Estimated by a model fitted to DFT

[surrogate r2SCAN+rVV10] Cu2GeS3 (010) [Cc]/ZnS (110) [F-43m]: work of separation = 1.3 J/m²
[surrogate r2SCAN+rVV10] SrNbO3 (100) [Pnma]/NbFeSb (110) [F-43m] (remark: this method failed a lab check: work of separation): work of separation = 2.46 J/m²
[surrogate r2SCAN+rVV10] NbIr3 (100) [Pm-3m]/RuO2 (101) [P4_2/mnm]: work of separation = 4.24 J/m²
[surrogate r2SCAN+rVV10] TaC (100) [Fm-3m]/ZrSiSe (001) [P4/nmm]: work of separation = 0.74 J/m²
[surrogate r2SCAN+rVV10] Al (110) [Fm-3m]/HfO2 (101) [P4_2/nmc] (remark: this method failed a lab check: work of separation): work of separation = 1.11 J/m²
[surrogate r2SCAN+rVV10] NdZn (110) [Pm-3m]/TiO2 (101) [I4_1/amd] (remark: this method failed a lab check: work of separation): work of separation = 1.91 J/m²
[surrogate r2SCAN+rVV10] PbSe (110) [Fm-3m]/Na3OCl (100) [Pm-3m]: work of separation = 0.63 J/m²
[surrogate r2SCAN+rVV10] InSe (0001) [P6_3/mmc]/BeS (111)B [F-43m]: work of separation = 0.37 J/m²
[surrogate r2SCAN+rVV10] HoS (100) [Fm-3m]/NbGa3 (001) [I4/mmm]: work of separation = 2.14 J/m²
[surrogate r2SCAN+rVV10] P6/mmm YB2(10-11) on Fm-3m LaSe(100): work of separation = 1.31 J/m²
[surrogate r2SCAN+rVV10] P63/mmc La(0001) on P63mc ZnS(0001)A (remark: this method failed a lab check: work of separation): work of separation = 1.8 J/m²
[surrogate r2SCAN+rVV10] VB2 (10-12) [P6/mmm]/Sr4As2O (001) [I4/mmm] (remark: this method failed a lab check: work of separation): work of separation = 1.55 J/m²
[surrogate r2SCAN+rVV10] WB (001) [I4_1/amd]/SrIn2O4 (101) [Pnma] (remark: this method failed a lab check: work of separation): work of separation = 1.66 J/m²
[surrogate r2SCAN+rVV10] CuPd (110) deposited on Al-terminated Ta2AlC (0001) (211 MAX structure) (remark: this method has passed no lab check, and failed one on pairs that react): work of separation = 4.18 J/m²
[surrogate r2SCAN+rVV10] Y4C5 (010) [Pbam]/TiSi (001) [Pnma]: work of separation = 3.83 J/m²
[surrogate r2SCAN+rVV10] NaCl (100) [Fm-3m]/BeSe (110) [F-43m]: work of separation = 0.18 J/m²
[surrogate r2SCAN+rVV10] CsPbF3 (100) [Pm-3m]/GdNbO4 (110) [C2/c]: work of separation = 1 J/m²
[surrogate r2SCAN+rVV10] V2O5 (001) [P2_1/m]/Sb2TeSe2 (0001) [R3m]: work of separation = 0.32 J/m²
[surrogate r2SCAN+rVV10] Ca3VN3 (010) [Cmcm]/SiO2 (101) [P4_12_12]: work of separation = 2.64 J/m²
[surrogate r2SCAN+rVV10] Hf2Ge (211) [I4/mcm]/Ag (111) [Fm-3m]: work of separation = 2.46 J/m²
[surrogate r2SCAN+rVV10] BaS (100) [Fm-3m]/YOF (0001) [R-3m]: work of separation = 0.35 J/m²
[surrogate r2SCAN+rVV10] RuAl(110) on HfGeO4(001) (scheelite structure) (remark: this method failed a lab check: a work of adhesion's change between two substrates): work of separation = 1.55 J/m²
[surrogate r2SCAN+rVV10] P4/nmm BiOF(001) on F-43m AlP(110): work of separation = 1.17 J/m²
[surrogate r2SCAN+rVV10] CaMg2As2 (10-11) [P-3m1]/SnS (100) [Pnma]: work of separation = 0.5 J/m²
[surrogate r2SCAN+rVV10] PmPo (100) [Fm-3m]/GaO2H (100) [Pnma] (remark: this method failed a lab check: work of separation): work of separation = 1 J/m²
[surrogate r2SCAN+rVV10] La (001) deposited on ZnAl2O4 (001) (spinel structure) (remark: this method failed a lab check: a work of adhesion's change between two substrates): work of separation = 1.68 J/m²
[surrogate r2SCAN+rVV10] YSe (100) [Fm-3m]/VB (010) [Cmcm]: work of separation = 1.88 J/m²
[surrogate r2SCAN+rVV10] Fe (110) deposited on TiB (101) (FeB structure) (remark: this method has passed no lab check, and failed one on pairs that react): work of separation = 4.44 J/m²
[surrogate r2SCAN+rVV10] P-3m1 Ta2C(01-11) on P-421c Pd4Se(100): work of separation = 4.05 J/m²
[surrogate r2SCAN+rVV10] V3B4 (001) [Immm]/CuCrO2 (1-102) [R-3m] (remark: this method failed a lab check: work of separation): work of separation = 2.54 J/m²
[surrogate r2SCAN+rVV10] Nb3Sn (100) [Pm-3n]/CaWO4 (001) [I4_1/a] (remark: this method failed a lab check: work of separation): work of separation = 1.73 J/m²
[surrogate r2SCAN+rVV10] LaRh2 (110) [Fd-3m]/Au (110) [Fm-3m]: work of separation = 3.08 J/m²